Calculated results with some random noise added

alpha-Al2O3 (R-3c), Ca on Al's site next to Zr on Al's site by approximate DFT-HSE06 -> transition level above valence band (+1/0) 0.57 eV
baddeleyite (ZrO2), Al–Ta defect pair (Al(Zr)–Ta(Zr)) by approximate DFT-HSE06 (remark: the host may rearrange around Al_Zr–Ta_Zr(+2)) -> transition level above valence band (+2/+1) 0.31 eV
monoclinic HfO2 (P21/c), N–Sr defect pair (N(O)–Sr(Hf)) by approximate DFT-HSE06 -> transition level above valence band (+3/+2) 1.33 eV
cubic GaAs, Ga–Sn defect pair (Ga(As)–Sn(Ga)) by approximate DFT-HSE06 (remark: Ga_As–Sn_Ga(+1) can rearrange into a lower defect; Ga_As–Sn_Ga(0) can rearrange into a lower defect) -> transition level above valence band (+1/0) 0.28 eV
HfSiO4 (I41/amd), P on Si's site by approximate DFT-HSE06 (remark: some electrons of P_Si(-3) may be the host's own; some electrons of P_Si(-5) may be the host's own; P_Si(-5) may not be converged) -> transition level above valence band (-3/-5) 6.7 eV
HfZrO4 (Pc), C–Sc defect pair (C(O)–Sc(Hf)), an ordered alloy by approximate DFT-HSE06 (remark: the host may rearrange around C_O–Sc_Hf(+3)) -> transition level above valence band (+3/+2) 3.19 eV
wurtzite AlN (P63mc), S–vacancy defect pair (S(N)–V(Al)) by approximate DFT-HSE06 (remark: S_N–v_Al can rearrange into a lower defect) -> transition level above valence band (0/-1) 2.34 eV
β-Ga2O3, S–vacancy defect pair (S(O)–V(O)) by approximate DFT-HSE06 (remark: S_O–v_O(+6) may not be converged; the host may rearrange around S_O–v_O(+6)) -> transition level above valence band (+6/+4) 0.46 eV
h-BN (P63/mmc), Al on B's site next to C on N's site by approximate DFT-HSE06 -> transition level above valence band (0/-1) 2.53 eV
cubic ZnS, vacancy–vacancy defect pair (V(S)–V(Zn)) by approximate DFT-HSE06 -> transition level above valence band (0/-2) 2.16 eV
rhombohedral LaAlO3 (R-3c), vacancy–H defect pair (V(O)–H(i)) by approximate DFT-HSE06 (remark: the atom fills the vacancy) -> transition level above valence band (+3/+1) 1.36 eV
ZrSiO4 (I41/amd), P on Si's site next to P on Si's site by approximate DFT-HSE06 -> transition level above valence band (+2/0) 4.65 eV